Estimates, from a fitted model

Columns: ML-estimated elastic constant C44 [GPa]; ML-estimated energy of formation [eV/atom]; ML-estimated modulus of rigidity [gigapascals]
Mn0.06Mo0.94 is 109 0.00 122
molybdenum monocarbide is 246 -0.19 238
Mg0.08Fe0.92O is 55 -1.57 55
Zr6V5Ga7 is 81 -0.52 76
P3Si is 36.3 -0.18 43.3
CS is 1.29 0.37 2.69
NdPdTi3Tl is 34.3 -0.39 36.8
Ba2CoScAsO3 is 47.2 -2.52 44.6
BaZr0.95V0.05O3 is 93 -3.65 96
Cs2AgBi0.5Er0.5Cl6 is 9.1 -1.79 10.4
Sr0.08Li0.92 is 7.9 -0.01 4.62
GdZn13 is 53 -0.21 52
InCl3 is 6.5 -1.40 7.8
Ca5InAu3 is 21.0 -0.65 18.6
YbCu3 is 33.0 -0.16 31.7
Sm3FeSnO8 is 74 -2.99 75
Cu0.9977Ni0.0023 is 77 0.00 48.6
TiCuO3 is 45.9 -2.30 51
AlGdO4 is 92 -3.16 84
Zn0.02Cd0.98Te is 19.9 -0.51 14.3
V0.92Cr0.08N is 140 -1.13 155
Al0.88Ga1.12O3 is 99 -2.81 112
Pt0.0592Zn0.6808Fe0.18Mg0.08Al2O4 is 142 -3.04 103